Estimated by a model fitted to DFT

Formula; System; Method; Result
theta-Al2O3; nearest-neighbour configuration of Ta substituting for Al and the V_Al defect; ML-predicted HSE06; binding energy evaluated at the valence band's top -0.51 eV
wurtzite ZnO; Te_O-Mn_i pair; ML-predicted HSE06; binding energy (positive if they attract) (between neutral defects) 0.2 eV